Neural-network predictions for known or invented materials (not calculations):

Compound  Space group  Case  Theory  Result
Hf2MgZrRu2O2  Pnna  -  ML-r2SCAN meta-GGA  reflectivity at 550 nm 48 %
TeHgF8  P21/m  -  ML-r²SCAN with spin–orbit coupling  SOC-corrected r2SCAN band gap 2.6 eV
hexagonal Tl2S2  P-62m  T/K = 300  ML-r²SCAN+rVV10  phonon thermal conductivity 0.7 W m-1 K-1
Hf9Sb2C2N6  P1  -  ML-r2SCAN meta-GGA  Debye temperature 400 K